Values estimated by a neural network:

| Formula | Functional | Remark | Work per unit area to separate the interface without relaxation [J/m2] |
|---|---|---|---|
| ZrTi–a-SiO₂ interface | ML-r2SCAN meta-GGA | a learned potential made the glass | 3.36 |